Predictions of a model fitted to DFT for materials that may not exist (not simulated directly):

tetragonal Mo₅Si₃(110)/perovskite LaRhO₃(001) junction, coincidence cell 3 by ML-r²SCAN+rVV10 (remark: this method failed a lab check) -> ideal work of separation (W_sep) 3.48 J m-2
cubic CuI(110) with a fcc Au(100) overlayer by ML-r²SCAN+rVV10 with HSE06 band edges (remark: this method failed a lab check) -> φBn 1.81 eV
Sr₈Sb₈Cl₅F₃₅ (Pm) by ML-r²SCAN -> effective mass of electrons 1.87 mₑ
YV₄Co₄Rh₄ (I4/mmm) by ML-r²SCAN -> G 76 GPa
SrYAl6 (Pmm2), (001) surface by ML-r²SCAN -> r2SCAN-calculated hydrogen adsorption energy ΔE_H -0.36 eV
Li₅BeTi₂ScBiO₁₀ (C2) by ML-r²SCAN -> K0 115 GPa
Na3Ca2F7 (I4/mmm), (001) surface by ML-r²SCAN -> valence band maximum below the vacuum level 7.44 eV
YIn(BO₃)₂ (R3̄) by ML-r²SCAN+U -> valence-band hole effective mass 2.39 mₑ
SrY3Ru (P63/mmc) by ML-r²SCAN -> estimated VBM–CBM gap 0.00 eV
Mn₄Fe₁₁ (P6/mmm), Fe–Mn exchange defect, charge: 0 by ML-r²SCAN -> site-exchange energy for two neighboring atoms -0.18 eV
Cu(111) on CaZrO3(001) (orthorhombic perovskite structure) by ML-r²SCAN+rVV10 (remark: this method failed a lab check) -> separation work 1.10 J m-2
Pr₃Ag₉Te₂Ru₁₂O₃₈ (C2) by ML-r²SCAN -> G 51 GPa
Cu₂Cd₃Cl₈ (Pnma) by ML-r²SCAN+rVV10 -> heat of formation -1.14 eV/atom
CrB-type TaB(101) with a La(001) overlayer by ML-r²SCAN+rVV10 (remark: this method failed a lab check) -> separation work 2.92 J m-2
ZnSnSiO₅ (P1̄) by ML-r²SCAN+rVV10 -> valence-band hole effective mass 4.1 mₑ
BaGeO3 (P-62m), (11-21) surface by ML-r²SCAN -> valence band maximum below the vacuum level 5.66 eV
Ti₅PdBi₃(0001) (P6₃/mcm) by ML-r²SCAN -> E_vac − EF 3.57 eV
Sr₂CaMg₂Zn₃Br₁₆ (P1̄) by ML-r²SCAN -> K0 17.9 GPa
Lu9HgBi14Br7O32 (C2) by ML-r²SCAN (remark: without LO-TO splitting) -> top zone-centre optical mode 642 cm⁻¹
LiGdO2 (Pnma), at 300 K by ML-r²SCAN -> κL (isotopically pure) 4.9 W/m-K
Ba₄Pd₂Zn (Cm), Pd–Zn exchange defect, charge: 0 by ML-r²SCAN -> site-exchange energy for two neighboring atoms 0.23 eV
C₁₂H₈Na₂FeN₈ (C2/c) by ML-HSE -> estimated VBM–CBM gap 5.02 eV
CsLaGeS₄ (P2₁) by ML-HSE -> high-frequency dielectric constant 4.26
LuNi₄Bi(100) (F4̄3m) by ML-r²SCAN -> E_vac − EF 3.59 eV